Rough figures, taken from calculations and perturbed at random

{"formula": "monoclinic HfO2", "case": "Lu replacing a Hf atom next to a Si atom occupying a Hf site", "xc": "approximate HSE06", "remark": "some electrons of Lu_Hf–Si_Hf(-3) may be the host's own; some electrons of Si_Hf(-2) may be the host's own", "binding energy (positive if they attract) (Lu_Hf(-1) + Si_Hf(-2) → Lu_Hf–Si_Hf(-3)) [eV]": -0.26}